{"formula": "amorphous SiO2/HfO2 stack with an oxide layer whose cations are 50% barium and 50% scandium", "xc": "ML-DFT-r2SCAN", "remark": "a learned potential made the glass; this method failed a lab check; the HfO2 is largely crystalline", "ΔVt [V]": -0.869}
{"formula": "amorphous SiO2/HfO2 interface with 10.9×10¹⁴ boron atoms per cm² added as an oxide layer", "xc": "ML-DFT-r2SCAN", "remark": "a learned potential made the glass; this method failed a lab check; the HfO2 is largely crystalline", "ΔVt [V]": -0.140}
{"formula": "amorphous SiO2/HfO2 stack with an oxide layer whose cations are 75% scandium and 25% lead", "xc": "ML-DFT-r2SCAN", "remark": "a learned potential made the glass; this method failed a lab check; the HfO2 is largely crystalline", "ΔVt [V]": -0.342}
{"formula": "amorphous SiO2/HfO2 with a dipole layer of Ga oxide", "xc": "ML-DFT-r2SCAN", "remark": "a learned potential made the glass; this method failed a lab check; the HfO2 is largely crystalline", "ΔVt [V]": 0.134}
{"formula": "amorphous SiO2/HfO2 stack with an oxide layer whose cations are 75% titanium and 25% zirconium", "xc": "ML-DFT-r2SCAN", "remark": "a learned potential made the glass; this method failed a lab check; the HfO2 is largely crystalline", "ΔVt [V]": -0.066}
{"formula": "amorphous SiO2/HfO2 stack with an oxide layer whose cations are 75% strontium and 25% gallium", "xc": "ML-DFT-r2SCAN", "remark": "a learned potential made the glass; this method failed a lab check; the HfO2 is largely crystalline", "ΔVt [V]": -0.889}
{"formula": "amorphous SiO2/HfO2 stack with an oxide layer whose cations are 50% bismuth and 50% magnesium", "xc": "ML-DFT-r2SCAN", "remark": "a learned potential made the glass; this method failed a lab check; the HfO2 is largely crystalline", "ΔVt [V]": -0.590}
{"formula": "amorphous SiO2/HfO2 stack with an oxide layer whose cations are 50% polonium and 50% vanadium", "xc": "ML-DFT-r2SCAN", "remark": "a learned potential made the glass; this method failed a lab check; the HfO2 is largely crystalline", "ΔVt [V]": -0.791}
{"formula": "amorphous SiO2/HfO2 stack with an oxide layer whose cations are 75% lithium and 25% tungsten", "xc": "ML-DFT-r2SCAN", "remark": "a learned potential made the glass; this method failed a lab check; the HfO2 is largely crystalline", "ΔVt [V]": -0.804}
{"formula": "amorphous SiO2/HfO2 stack with an oxide layer whose cations are 75% germanium and 25% niobium", "xc": "ML-DFT-r2SCAN", "remark": "a learned potential made the glass; this method failed a lab check; the HfO2 is largely crystalline", "ΔVt [V]": -0.105}
{"formula": "amorphous SiO2–HfO2 dielectric stack whose C–Lu–O interlayer contains 10.9×10¹⁴ cations per square centimetre (50% C and 50% Lu)", "xc": "ML-DFT-r2SCAN", "remark": "a learned potential made the glass; this method failed a lab check; the HfO2 is largely crystalline", "ΔVt [V]": -0.326}
{"formula": "amorphous SiO2/HfO2 stack with an oxide layer whose cations are 50% boron and 50% thallium", "xc": "ML-DFT-r2SCAN", "remark": "a learned potential made the glass; this method failed a lab check; the HfO2 is largely crystalline", "ΔVt [V]": -0.925}
{"formula": "amorphous SiO2/HfO2 stack with an oxide layer whose cations are 75% beryllium and 25% boron", "xc": "ML-DFT-r2SCAN", "remark": "a learned potential made the glass; this method failed a lab check; the HfO2 is largely crystalline", "ΔVt [V]": 0.077}
{"formula": "amorphous SiO2/HfO2 stack with an oxide layer whose cations are 75% aluminum and 25% magnesium", "xc": "ML-DFT-r2SCAN", "remark": "a learned potential made the glass; this method failed a lab check; the HfO2 is largely crystalline", "ΔVt [V]": 0.013}
{"formula": "amorphous SiO2/HfO2 stack with an oxide layer whose cations are 75% actinium and 25% indium", "xc": "ML-DFT-r2SCAN", "remark": "a learned potential made the glass; this method failed a lab check; the HfO2 is largely crystalline", "ΔVt [V]": -0.548}
{"formula": "amorphous SiO2/HfO2 with an oxide layer of 75% W and 25% Ba", "xc": "ML-DFT-r2SCAN", "remark": "a learned potential made the glass; this method failed a lab check; the HfO2 is largely crystalline", "ΔVt [V]": -0.631}
{"formula": "amorphous SiO2/HfO2 stack with an oxide layer whose cations are 50% cesium and 50% scandium", "xc": "ML-DFT-r2SCAN", "remark": "a learned potential made the glass; this method failed a lab check; the HfO2 is largely crystalline", "ΔVt [V]": -1.089}
{"formula": "amorphous SiO2/HfO2 stack with an oxide layer whose cations are 75% actinium and 25% carbon", "xc": "ML-DFT-r2SCAN", "remark": "a learned potential made the glass; this method failed a lab check; the HfO2 is largely crystalline", "ΔVt [V]": -0.616}
{"formula": "amorphous SiO2/HfO2 stack with an oxide layer whose cations are 75% nickel and 25% calcium", "xc": "ML-DFT-r2SCAN", "remark": "a learned potential made the glass; this method failed a lab check; the HfO2 is largely crystalline", "ΔVt [V]": -0.591}
{"formula": "amorphous SiO2/HfO2 stack with an oxide layer whose cations are 50% niobium and 50% promethium", "xc": "ML-DFT-r2SCAN", "remark": "a learned potential made the glass; this method failed a lab check; the HfO2 is largely crystalline", "ΔVt [V]": -0.288}
{"formula": "amorphous SiO2/HfO2 stack with an oxide layer whose cations are 75% vanadium and 25% phosphorus", "xc": "ML-DFT-r2SCAN", "remark": "a learned potential made the glass; this method failed a lab check; the HfO2 is largely crystalline", "ΔVt [V]": -0.303}
{"formula": "amorphous SiO2/HfO2 with an oxide layer of 50% Bi and 50% Sn", "xc": "ML-DFT-r2SCAN", "remark": "a learned potential made the glass; this method failed a lab check; the HfO2 is largely crystalline", "ΔVt [V]": -0.371}
{"formula": "amorphous SiO2/HfO2 stack with an oxide layer whose cations are 75% terbium and 25% ytterbium", "xc": "ML-DFT-r2SCAN", "remark": "a learned potential made the glass; this method failed a lab check; the HfO2 is largely crystalline", "ΔVt [V]": -0.389}
{"formula": "amorphous SiO2/HfO2 with a dipole layer of W oxide", "xc": "ML-DFT-r2SCAN", "remark": "a learned potential made the glass; this method failed a lab check; the HfO2 is largely crystalline", "ΔVt [V]": -0.222}